P63mc ZnO(0001)B on R-3m NaErS2(10-14), fit 2 by ML-r²SCAN+rVV10 (remark: this method failed a lab check) → work of separation 1.60 J/m²